# Properties predicted by machine learning for possibly hypothetical materials

In8W(AsF6)7F6 (#2)
functional: ML-r2SCAN meta-GGA
density ρ: 4.1 g/cm³

Ca2AuAs (#225)
functional: ML-r2SCAN meta-GGA
density ρ: 6.3 g/cm³

TiZr5Co4 (#123)
functional: ML-r2SCAN meta-GGA
density ρ: 7.2 g/cm³

BaAu3P2 (#12)
functional: ML-r2SCAN meta-GGA
density ρ: 10 g/cm³